Estimates for ideal, clean interfaces

Q: What does estimated r2SCAN+rVV10 give for rock-salt HgPo (100) on a cubic SrS (100) substrate (remark: this method failed a lab check: work of separation)?
A: The interfacial work of separation is 0.66 J/m2.